1. KTbGeSe4 (P21): ML-r²SCAN+rVV10 zero-point energy 25.3 meV/atom
2. NdCrO3 (Pnma): ML-r²SCAN+U zero-point energy 66.0 meV/atom
3. LaF3 (P63/m): ML-DFT (r2SCAN) zero-point energy 43.7 meV/atom
4. AgCuSiTe3 (Cc): ML-DFT (r2SCAN) zero-point energy 25.9 meV/atom
5. GeO6Sb2 (R3m): ML-DFT (r2SCAN) zero-point energy 70.1 meV/atom
6. Cu3Ge2PdS8Zn2 (C2/c): ML-DFT (r2SCAN) zero-point energy 38.5 meV/atom
7. Hg2Sb2O7 (Cc): ML-DFT (r2SCAN) zero-point energy 62.2 meV/atom
8. P2Sr (Ima2): ML-DFT (r2SCAN) zero-point energy 36.9 meV/atom
9. CoSe2 (P63/mmc): ML-r²SCAN+rVV10 zero-point energy 33.2 meV/atom
10. As3Co9Ge3Nd8O38 (Pmm2): ML-r²SCAN+U zero-point energy 68.5 meV/atom
11. Nb2RuSi2 (C2/c): ML-DFT (r2SCAN) zero-point energy 45.8 meV/atom
12. CrCuPbS4 (P-43m): ML-DFT (r2SCAN) zero-point energy 37.0 meV/atom
13. FFeO3Ru (P21/c): ML-r²SCAN+U zero-point energy 67.4 meV/atom
14. Er3InS6 (Cmc21): ML-DFT (r2SCAN) zero-point energy 35.1 meV/atom
15. HfIrRu2Sn3Ti2 (C2/c): ML-DFT (r2SCAN) zero-point energy 29.9 meV/atom
16. F3SeSi3 (R-3): ML-r²SCAN+rVV10 zero-point energy 57.1 meV/atom
17. AsGe2Hg2P3 (C2): ML-DFT (r2SCAN) zero-point energy 36.0 meV/atom
18. HGeS3 (P21/m): ML-r²SCAN+rVV10 zero-point energy 75 meV/atom
19. AlMg2O6Sn (R3): ML-r²SCAN+U zero-point energy 71.0 meV/atom
20. AgInMgSe3 (Cm): ML-r²SCAN+rVV10 zero-point energy 27.1 meV/atom
21. Cu2MnGeSe4 (P-42m): ML-DFT (r2SCAN) zero-point energy 27.4 meV/atom
22. O3TeZn4 (R3m): ML-r²SCAN+rVV10 zero-point energy 46.5 meV/atom
23. Ge2Sc3Se8 (P4/m): ML-DFT (r2SCAN) zero-point energy 28.7 meV/atom
24. As2F20Mn3O4Se2 (Pna21): ML-r²SCAN+U zero-point energy 60.7 meV/atom